Learned estimates of DFT results for possibly hypothetical materials (not first-principles results).

ML-r2SCAN+rVV10 with HSE06 band edges run on cubic SrMg(111)/rhombohedral Sb2Te2Se(0001) (remark: this method failed a lab check) finished: electron injection barrier = -0.24 eV
ML-DFT (r2SCAN) run on La3Pd2Cu4 [C2/m] finished: plasma energy = 3.94 eV